{"formula": "PtMnSi4", "sg": "Cmce", "case": "(101) surface plane", "xc": "ML-r2SCAN", "surface energy [J/m2]": 1.3}
{"formula": "La6NiZn5", "sg": "R32", "case": "(0001) surface", "xc": "ML-r2SCAN", "surface energy [J/m2]": 0.9}
{"formula": "NiAu3", "sg": "P4/mmm", "case": "(001) surface", "xc": "ML-r2SCAN", "surface energy [J/m2]": 1.0}
{"formula": "K3SbTe3", "sg": "P-43m", "case": "(100) surface", "xc": "ML-r²SCAN+rVV10", "surface energy [J/m2]": 0.2}